{"formula": "CdSb32O47", "sg": "No. 1", "xc": "ML-r2SCAN+D4", "shear modulus [GPa]": 19.0}
{"formula": "VMnMgLaSb6", "sg": "No. 119", "xc": "ML-r2SCAN meta-GGA", "shear modulus [GPa]": 27.5}
{"formula": "ordered Mg0.125Zn0.875TiMnTe4", "sg": "No. 74", "xc": "ML-r2SCAN meta-GGA", "shear modulus [GPa]": 20.3}
{"formula": "Pt4RuAg4", "sg": "No. 194", "xc": "ML-r2SCAN meta-GGA", "shear modulus [GPa]": 54}